* V8Rh2Ag (space group C2/m): ML-r2SCAN (ρλ)_max (worst transport axis) 23 ×10⁻¹⁶ Ω m²
* Ti16Cr16Si21Sn7 (space group Amm2): ML-r2SCAN (ρλ)_max (worst transport axis) 70 ×10⁻¹⁶ Ω m²
* Am4SbTe2 (space group I4_1/amd): ML-r²SCAN+rVV10 (ρλ)_max (worst transport axis) 115 ×10⁻¹⁶ Ω m²
* La3Rh4Al2 (space group C2/m): ML-r2SCAN (ρλ)_max (worst transport axis) 30 ×10⁻¹⁶ Ω m²
* Cr2MnGeN (space group I4/mcm): ML-r2SCAN (ρλ)_max (worst transport axis) 20 ×10⁻¹⁶ Ω m²
* VRu3Pd (space group P4mm): ML-r2SCAN (ρλ)_max (worst transport axis) 22 ×10⁻¹⁶ Ω m²
* AgAu2ZnGa (space group I-4m2): ML-r2SCAN (ρλ)_max (worst transport axis) 13 ×10⁻¹⁶ Ω m²
* CaY2In (space group P4/mmm): ML-r2SCAN (ρλ)_max (worst transport axis) 45 ×10⁻¹⁶ Ω m²
* LiAlSi3 (space group Pnma): ML-r2SCAN (ρλ)_max (worst transport axis) 199 ×10⁻¹⁶ Ω m²
* BaMg42Cu7B4Rh20 (space group Pm): ML-r2SCAN (ρλ)_max (worst transport axis) 35 ×10⁻¹⁶ Ω m²
* ZrZnFe2 (space group Amm2): ML-r2SCAN (ρλ)_max (worst transport axis) 24 ×10⁻¹⁶ Ω m²
* Ca2Na7Al12 (space group P-3): ML-r2SCAN (ρλ)_max (worst transport axis) 48 ×10⁻¹⁶ Ω m²